# ML estimates for real and hypothetical materials (not first-principles results)

| crystal | symmetry | method | ε$_2$ at 633 nm |
|---|---|---|---|
| Zn$_5$ScLa$_4$ | P4/mmm | ML-r2SCAN | 21.3 |
| In$_4$Rh$_3$Fe | I4/mmm | ML-r2SCAN | 17.0 |
| HfNi2ZnAl4 | I4/mmm | ML-r2SCAN | 16.1 |
| Ta$_2$ZrAs$_3$ | P4/mmm | ML-r2SCAN | 19.8 |
| Ba2RhSbN | P4/mmm | ML-r2SCAN+rVV10 | 5.8 |
| MoTaTi | C2/m | ML-r2SCAN | 24.5 |
| Ca$_3$Zr$_3$Te$_2$Mo$_4$Pt$_4$ | C2/m | ML-r2SCAN | 18.9 |
| Ti2HfAl | P21/m | ML-r2SCAN | 23.3 |
| NbN6Au2 | Pn-3 | ML-r2SCAN | 7.1 |
| SrAu$_4$I$_2$Al | R$\bar{3}$m | ML-r2SCAN | 13.2 |
| LaAl6In3Pd2 | P21/m | ML-r2SCAN | 28.6 |
| AuPd$_2$La$_3$ | P4/mmm | ML-r2SCAN | 17.1 |
| IrRu$_7$B$_{16}$ | P$\bar{3}$m1 | ML-r2SCAN | 14.7 |
| Bi$_2$Nb | C2/m | ML-r2SCAN | 26.0 |
| PdHf6S12 | C2/m | ML-r2SCAN | 4.3 |
| Mn3V5Ag4Se8S8 | Pmm2 | ML-r2SCAN+rVV10 | 7.7 |